Rough figures, taken from calculations and perturbed at random

compound  symmetry  case  method  remark  result
monoclinic HfO2  -  nearest-neighbor pair of an extra, interstitial Cu atom and Sr in place of one Hf atom  approximate HSE06  -  ε(0/-1) − E_V 2.78 eV
zinc-blende GaAs  -  Ga-on-As substitution next to S at a site normally held by As  approximate HSE06  -  complex binding energy, Ga_As(-2) + S_As(+1) → Ga_As–S_As(-1) 0.89 eV
α-quartz GeO2  P3121  F_O-V_Ge pair  approximate HSE06  F_O–v_Ge can rearrange into a lower defect; v_Ge can rearrange into a lower defect  charge-neutral pair binding energy 4.03 eV
sapphire (Al2O3)  -  single Ca atom replacing Al with the C-on-Al substitution as its nearest neighbour  approximate HSE06  C_Al–Ca_Al(-6) can rearrange into a lower defect; C_Al–Ca_Al(-6) has rearranged away from the named sites; the host may rearrange around C_Al–Ca_Al(-6); C_Al–Ca_Al(-6) may not be converged; the host may rearrange around C_Al(-3)  binding energy associated with C_Al(-3) + Ca_Al(-1) + 2 e⁻ → C_Al–Ca_Al(-6) 0.95 eV
wurtzite GaN  P63mc  empty Ga lattice site immediately neighbouring Sn substituting for Ga  approximate HSE06  -  E(-1/-2) − E_VBM 2.08 eV
cubic In2O3  -  first-neighbour pair formed by substitutional N on the O site and C occupying one O site  approximate HSE06  the host may rearrange around C_O(+4)  binding energy (positive if they attract) (C_O(+4) + N_O(-1) → C_O–N_O(+3)) 3.83 eV
zinc-blende AlAs  F-43m  O_As-O_As pair  approximate HSE06  the host may rearrange around O_As–O_As(0)  pair binding energy at total charge 0 1.23 eV
HfZrO4  Pc  vacant O site as a nearest neighbour of a single O vacancy, an ordered alloy  approximate HSE06  -  binding energy for all-neutral constituents 0.2 eV